Estimates from a network trained on simulations (not first-principles results)

When GaN (0001) covered by Sm is calculated with ML-r²SCAN with HSE06 band edges (remark: this method failed a lab check; 4f levels left out), the Schottky barrier height for electrons is 0.76 eV. We ran ML-DFT-r2SCAN on Pb₂Rb₂Te₃ (C2/c) (remark: without LO-TO splitting) and found that its top zone-centre optical mode is 133 1/cm. We ran ML-DFT-r2SCAN on Bi₇PmLa₇IO₃₂ (P1) (remark: without LO-TO splitting) and found that its top zone-centre optical mode is 682 1/cm. When Imma MgB7(010) on Fm-3m BaS(100) is calculated with ML-r²SCAN+rVV10 with HSE06 band edges, the VBO (MgB₇ relative to BaS) is 1.61 eV.